Yb₂SiO₅ (P2₁/c, No. 14), (001) facet, from the bulk band edges; ML-DFT-r2SCAN; electron affinity (EA) 4.9 eV
hafnium(IV) oxynitrate (Immm, No. 71), (101) facet, from the bulk band edges; ML-DFT-HSE06; electron affinity (EA) 4.9 eV